HfNiZn (space group P-62m) by ML-DFT-r2SCAN => G-modulus 51 GPa
tetragonal MoAlP (space group I4mm) by ML-DFT-r2SCAN => G-modulus 148 GPa
tetragonal Bi2VCo2O12 (space group P-42m), (001) slab by ML-DFT-r2SCAN => WF 6.98 eV
Au2O3 (010) [Fdd2]/GeSe (100) [Pnma] interface by ML-r²SCAN+rVV10 (remark: this method failed a lab check) => ideal work of separation 2.14 J/m²
tetragonal TlSn2I5 (space group P4_2/mmc) by ML-DFT-HSE06 => high-frequency dielectric constant 7.07
tetragonal Dy2PuAm4O12 (space group P-4m2) by ML-r²SCAN+U (remark: 4f levels left out) => estimated bandgap energy 0.00 eV
K24CrMo7O48 (space group P1) by ML-DFT-r2SCAN => G-modulus 11.7 GPa
ML SnSe in contact with Ga (010) by ML-r²SCAN+rVV10 with HSE06 band edges (remark: this method failed a lab check) => n-type barrier height 0.71 eV
AgNbO3/NaTa0.25Sb0.75O3 on KTaO3(001) by an ML model of a dielectric-dependent hybrid + spin-orbit coupling (remark: this method failed a lab check) => valence band step from NaTa0.25Sb0.75O3 to AgNbO3 1.24 eV
orthorhombic CdAl2S4 (space group Pnma), migration of the Al interstitial, ion charge: 1, path: the easiest by ML-r²SCAN on a learned potential's paths => migration energy barrier 1.18 eV
triclinic SrSi6Bi6O24 (space group P1) by ML-r²SCAN+U and HSE06 => high-frequency dielectric constant 3.86
orthorhombic Cs2GeO3 (space group Cmcm), (110) slab by ML-DFT-r2SCAN => E_vac − E_VBM 3.38 eV
Ag6Sn3Te2Se4S3 (space group Cmc21) by ML-r²SCAN+rVV10 => mh 0.97 m_e
ML ZrSe2 in contact with Nb2CS2 by ML-r²SCAN+rVV10 with HSE06 band edges (remark: this method failed a lab check) => n-type barrier height 0.74 eV
amorphous As58B28Nb14 oxide by ML-r²SCAN+rVV10 (remark: a learned potential made the glass) => mass density 3.67 g cm⁻³
monoclinic CsMg2Sc3InTe (space group C2/m) by ML-DFT-HSE06 => estimated bandgap energy 0.00 eV
HfSi on a H-terminated diamond (110) substrate by ML-DFT-r2SCAN => interface energy per unit area 1.21 J/m²
monoclinic Ra6CoRu2O12 (space group C2/m) by ML-r²SCAN+U => formation enthalpy -2.27 eV per atom
triclinic C15H15F3N2O2Se (space group P-1) by ML-r²SCAN+rVV10 => mh 10.0 m_e
amorphous Zr0.96La0.04O1.98 by ML-r²SCAN+rVV10 (remark: a learned potential made the glass) => mass density 5.56 g cm⁻³
amorphous Co19H46Si35 (density 2.417 g/cm³) by ML-DFT-r2SCAN (remark: a learned potential made the glass) => DC dielectric constant 14.7
In0.6875Al0.3125As0.75Sb0.25/In0.6875Ga0.3125As0.4375Sb0.5625 on InP0.25Sb0.75(001) by ML-HSE06 + spin-orbit coupling (remark: this method failed a lab check) => conduction band step from In0.6875Al0.3125As0.75Sb0.25 to In0.6875Ga0.3125As0.4375Sb0.5625 -0.11 eV
monoclinic Li3AlH6 (space group P2_1/c) by ML-DFT-HSE06 => estimated bandgap energy 4.41 eV
Ca3La2ZrSc4O14 (space group P4/mmm) by ML-DFT-r2SCAN => high-frequency dielectric constant 4.30